Estimates for ideal, clean interfaces

When a film of tetragonal AgLaOS(001) on orthorhombic AgCuS(110) is calculated with estimated r²SCAN+rVV10, the ideal work of separation is 1.64 J m-2.
When a film of tetragonal CrO2(100) on orthorhombic Sr2SnS4(100) is calculated with estimated r²SCAN+rVV10 (remark: this method failed a lab check: work of separation), the ideal work of separation is 0.61 J m-2.
When Pm-3m LaPd3(111) on C2/m Ni3Sn4(001) is calculated with estimated r²SCAN+rVV10, the ideal work of separation is 2.19 J m-2.
When Pnma TiSi(210) on I4/mcm Co2B(101) is calculated with estimated r²SCAN+rVV10, the ideal work of separation is 3.76 J m-2.
When a film of cubic Ba3SnO(111) on body-centered tetragonal In(101) is calculated with estimated r²SCAN+rVV10, the ideal work of separation is 1.39 J m-2.
We ran estimated r²SCAN+rVV10 on a film of tetragonal TiAl(101) on hexagonal LaGa2(0001) and found that its ideal work of separation is 2.78 J m-2.
When a film of fluorite-type NiSi2(110) on orthorhombic Sc2Se3(001) is calculated with estimated r²SCAN+rVV10 (remark: this method failed a lab check: work of separation), the ideal work of separation is 0.85 J m-2.
When a film of orthorhombic CrB(010) on fcc Cu(111) is calculated with estimated r²SCAN+rVV10, the ideal work of separation is 3.58 J m-2.
When a Na(110)/Ta-terminated Ta2AlC(0001) stack is calculated with estimated r²SCAN+rVV10 (remark: this method has passed no lab check, and failed one on pairs that react), the ideal work of separation is 1.48 J m-2.
We ran estimated r²SCAN+rVV10 on Pm-3m ScPd3(100) on P-3m1 La2O2S(01-11) (remark: this method failed a lab check: work of separation) and found that its ideal work of separation is 1.57 J m-2.
When a film of fcc Pb(111) on cubic GeTe(100) is calculated with estimated r²SCAN+rVV10 (remark: this method failed a lab check: work of separation), the ideal work of separation is 0.65 J m-2.
When a film of rhombohedral AgScO2(01-12) on cubic GaN(110) is calculated with estimated r²SCAN+rVV10, the ideal work of separation is 1.67 J m-2.
When a film of SiO2(001) [P4_12_12] on cubic In2O3(110) is calculated with estimated r²SCAN+rVV10, the ideal work of separation is 2.3 J m-2.
When a film of cubic TmAu(100) on orthorhombic ZrPtGe(100) is calculated with estimated r²SCAN+rVV10, the ideal work of separation is 3.6 J m-2.
We ran estimated r²SCAN+rVV10 on Sr(001) on NbN(001) (rock salt structure) (remark: this method has passed no lab check, and failed one on pairs that react) and found that its ideal work of separation is 1.17 J m-2.
When Im-3m Ta(110) on C2/m NbSb2(10-1) is calculated with estimated r²SCAN+rVV10, the ideal work of separation is 2.64 J m-2.
We ran estimated r²SCAN+rVV10 on I4/mmm Mn2Au(001) on P-6m2 WC(10-11) and found that its ideal work of separation is 4 J m-2.
We ran estimated r²SCAN+rVV10 on a film of orthorhombic RuB2(110) on bcc Mo(111) and found that its ideal work of separation is 4.16 J m-2.
We ran estimated r²SCAN+rVV10 on P-3m1 TiSe2(0001) on F-43m GaAs(100) (remark: this method failed a lab check: work of separation) and found that its ideal work of separation is 0.39 J m-2.
When Fm-3m VH2(111) on P21/c Ba2TiO4(001) is calculated with estimated r²SCAN+rVV10 (remark: this method failed a lab check: work of separation), the ideal work of separation is 0.44 J m-2.
When a film of cubic Nb3Pt(110) on tetragonal K2PtCl4(001) is calculated with estimated r²SCAN+rVV10 (remark: this method failed a lab check: work of separation), the ideal work of separation is 1.7 J m-2.
We ran estimated r²SCAN+rVV10 on I4/mcm Mo2B(101) on I41/amd WB(001) and found that its ideal work of separation is 4.7 J m-2.
We ran estimated r²SCAN+rVV10 on a film of AlB2-type YSi2(10-10) on fcc Au(111) and found that its ideal work of separation is 2.22 J m-2.
When a film of hexagonal Pd2Ge(11-21) on rhombohedral CaPdF6(01-12) is calculated with estimated r²SCAN+rVV10 (remark: this method failed a lab check: work of separation), the ideal work of separation is 1.09 J m-2.